Surrogate-model predictions

| Crystal | Theory | Remark | Work of separation [J m-2] |
|---|---|---|---|
| P63/mmc Zr(10-11) on I-42d AgGaSe2(103) | surrogate r2SCAN+rVV10 | this method failed a lab check: work of separation | 2.79 |